ML-r2SCAN+rVV10 gives amorphous Al56Se30B14 oxynitride with 16% N (remark: a learned potential made the glass) an energy of formation from the elements of -2.28 eV atom⁻¹.

ML-r2SCAN+rVV10 predicts that amorphous HfNbLaO$_x$ (Hf:Nb:La = 36:33:31) (remark: a learned potential made the glass) has a Young's modulus of 97 GPa.